None of the values below was calculated or measured; each is a machine-learned estimate of what the named method would yield. Some random noise has been added.

For the F_i defect where amorphous Nb0.9Ti0.1O2.45 meets SiGe(001) (remark: an idealized interface; a learned potential made the glass), ML-r2SCAN gives the segregation energy per dopant atom as -1.10 eV.
As for the B_Si substitutional defect sitting between the Ti2In5 (relaxed from COD 7222709) film and the Si(111) surface (remark: an idealized interface), the interfacial dopant segregation energy with ML-r2SCAN comes out at -1.28 eV.
For a pair of adjacent defects in Si (Fd-3m) comprising Cd at a site normally held by Si and an extra Hf atom between lattice sites (remark: all defects neutral), the pairwise binding energy expected from ML-HSE06 is 2.1 eV.
With exchange and correlation described by ML-r2SCAN+rVV10, the relaxed interfacial work of separation for a layer of Fe(110) on a substrate of TiN(001) (rock salt structure) with F at 0.20 monolayer coverage sandwiched between them (remark: this method has passed no lab check, and failed one on pairs that react) is about 0.86 J/m2.
Method: ML-HSE06; property: complex binding energy (sum of the two neutral formation energies minus that of the neutral pair); structure: rock-salt MgO with a single S atom replacing O sitting right next to N at a site normally held by O; value: about 0.17 eV.
We report the ML-r2SCAN relaxed work of separation (cost per unit area of detaching the film, with the impurity on the more favourable face) for an interface holding a sheet density of 9.2e14 H atoms per cm² between Au(001) and IrO2(101) (rutile structure) (remark: not checked against measurements) as 0.6 J/m².
The relaxed work of separation (impurity left on the energetically preferred surface) for TiN(001) bonded to α-MoB-type MoB(112) with 1.3e15 atoms/cm² of O in between (remark: not checked against measurements), according to ML-r2SCAN, is 1.0 J/m2.
When Zn on the Si sublattice at the interface of SiGe(001) with an overlayer of Cr (remark: an idealized interface) is treated with ML-r2SCAN, the energy of segregation (dopant at the optimal interface site minus dopant in the semiconductor) is -0.7 eV.
At the ML-r2SCAN+rVV10 level, the relaxed separation work for Fe(110) on Hf-ended SrHfO3(010) (orthorhombic perovskite structure) with an amount of S equivalent to 0.75 ML trapped beneath the film (remark: this method failed a lab check: a work of adhesion's change between two substrates) is 0.40 J/m².
In the case of the Pd(111)/RuO2(110) (rutile structure) junction incorporating B impurities at 3.8e14 cm⁻² (remark: this method has passed no lab check, and failed one on pairs that react), the relaxed interfacial work of separation from ML-r2SCAN+rVV10 is about 2.4 J/m².
Q: What is the ML-r2SCAN interfacial segregation energy (energy at the preferred interface site, taking the semiconductor interior as zero) for the In_Si substitutional defect at the junction of Sr and Si(001) (remark: an idealized interface)? A: about -1.8 eV.
With exchange and correlation described by ML-r2SCAN+rVV10, the relaxed adhesion energy (work per area to split the interface, minimized over which surface keeps the impurity) for the Ag(111)/LaInO3(010) (orthorhombic perovskite structure) interface after the addition of a sheet density of 4.9e14 N atoms per cm² (remark: this method failed a lab check: a work of adhesion's change between two substrates) is 0.9 J/m².
Question: For IrGa (relaxed from COD 1523837) on Si(110) with substitutional Te at the interface (remark: an idealized interface), what is the minimum segregation energy (interface minus semiconductor interior, at the most favourable site) in ML-r2SCAN? Answer: -2.0 eV.
Density functional theory with ML-HSE06 puts the pair stabilization energy (energy saved by combining two neutral defects into a neutral complex) for zinc-blende ZnS containing one C atom in place of a host S atom and Pt on the Zn sublattice as nearest neighbours at 4.08 eV.
In this work, the neutral complex binding energy for the product of an extra Nb atom between lattice sites falling into the Ge vacancy in SiGe, ordered as zinc blende (the real alloy is random) at the ML-HSE06 level is 2.6 eV.
